At the ML-r2SCAN level, a neutral O monovacancy in O₂₅Pd₅V₆ [R3̄, rhombohedral] (O-rich conditions) shows a formation energy of 1.3 eV.

At the ML-r2SCAN level, a neutral O vacancy in Gd2Mo3O12 [P-421m] (O-rich) shows a formation energy of 5.0 eV.

At the ML-r2SCAN level, a neutral N monovacancy in C₃NZr₄ [R3̄m, rhombohedral] (N-rich conditions) shows a formation energy of 3.3 eV.

According to ML-r2SCAN, a neutral Si vacancy in Si16O31 [C2] (Si-rich) has a formation energy of 10.6 eV.